Surrogate-model predictions

| Compound | Case | Method | Remark | Result |
|---|---|---|---|---|
| β-Ga2O3 | Sc on Ga's site next to Ta on Ga's site | ML-predicted HSE06 | shallow levels aren't counted | transition level below conduction band (+1/0) 0.36 eV |
| 3C-SiC | first-neighbour pair formed by the Be_Si substitutional defect and Cl on the C sublattice | ML-predicted HSE06 | shallow levels aren't counted | transition level below conduction band (+1/-1) 0.01 eV |
| polar orthorhombic HfO2 | nearest-neighbour pair of an extra H atom between lattice sites and Be at an interstitial site | ML-estimated HSE06 | shallow levels aren't counted | transition level below conduction band (+1/-1) 1.49 eV |
| Hf0.5Zr0.5O2 in hafnia's polar orthorhombic form, with Hf and Zr in alternate (001) planes | Na on Hf's site next to Sc on Hf's site | ML-estimated HSE06 | shallow levels aren't counted | 0/-1 thermodynamic level below the CBM 4.55 eV |